Approximate values from a learned model (not simulated directly):

formula & symmetry & system & method & remark & result \\
\hline
Cu2Ga2SeS3 & C2 & Co on Cu's site & ML-hybrid DFT (HSE06) & further charges may be stable & transition level ε(+/0) measured from the VBM 1.11 eV \\
Mn3FeGe3(0 1 0) & Cmcm, no. 63 & - & an ML model of the study of adsorption in HSE06 (starting from r²SCAN's structures) & - & H adsorption energy (HSE06) -0.18 eV \\
Li4PdOF4 & P42/m & - & ML-DFT (r2SCAN) & - & ΔHf -2.52 eV/atom \\
Rh(111)/rock salt-type ScN(001) & - & - & ML-r²SCAN+rVV10 & this method failed a lab check & work of separation W_sep 2.26 J/m² \\
MnNb2O6(0 2 1) & Pbcn, no. 60 & from the bulk band edges & ML-hybrid DFT (HSE06) & - & IP 7.05 eV \\
TiCoCuGa & F-43m, no. 216 & - & ML-DFT (r2SCAN) & - & ΔHf -0.33 eV/atom \\
Ca2GaRhO5 & I-4m2 & at 300 K & ML-DFT (r2SCAN) & - & lattice thermal conductivity κ_pure of isotopically pure material 5.5 W/m-K \\
VPt2 on a ZnO(000-1) substrate & - & - & ML-DFT (r2SCAN) & - & interface energy 0.83 J/m² \\
GaCrO4 & Pmc21, no. 26 & - & ML-r²SCAN+U+rVV10 & - & G 45.3 GPa \\
EuMgPd & Pnma, no. 62 & - & ML-DFT (r2SCAN) & - & predicted Eg 0.00 eV \\
Zr3Sc on amorphous SiO2 & - & - & ML-DFT (r2SCAN) & a learned potential made the glass; this method failed a lab check & effective workfunction Φ_eff 3.52 eV \\
V2SiO5 & Fddd, no. 70 & - & ML-PBEsol+U & - & electronic contribution to the dielectric constant 4.63 \\